{"formula": "francium potassium magnesium hydride FrKMgH₄", "sg": "Cmcm", "xc": "ML-r2SCAN meta-GGA", "estimated smallest valence-to-conduction band separation at the same k-point [eV]": 3.51}
{"formula": "Ce-Ag-Bi compound CeAg₃Bi₈", "sg": "R-3m", "xc": "ML-r2SCAN+rVV10", "minimum plasma frequency [eV]": 3.32}
{"formula": "Ta-Mg-Nb compound TaMg₄Nb₂", "sg": "Cmmm", "xc": "ML-r2SCAN meta-GGA", "remark": "probably metallic, and in good metals electrons carry most of the heat", "minimum phonon thermal conductivity [W/m·K]": 0.796}
{"formula": "Na-Pd compound NaPd₅", "sg": "P6/mmm", "xc": "ML-r2SCAN meta-GGA", "ρλ along the worst axis [×10⁻¹⁶ Ω m²]": 12.3}
{"formula": "CsZn₃I₄NCl₆", "sg": "P-1", "xc": "ML-r2SCAN+rVV10", "estimated smallest valence-to-conduction band separation at the same k-point [eV]": 1.81}
{"formula": "AgInI2", "sg": "I-43m", "xc": "ML-r2SCAN+rVV10", "volume [Å3/atom]": 35.4}
{"formula": "orthorhombic platinum silicide (101)/B2 HoHg(111) junction", "xc": "ML-r2SCAN+rVV10", "contact potential difference [eV]": 1.90}
{"formula": "B1 lithium fluoride (100)/orthorhombic lanthanum rhodate (001) junction", "xc": "ML-r2SCAN+rVV10", "interface dipole [eV]": -0.61}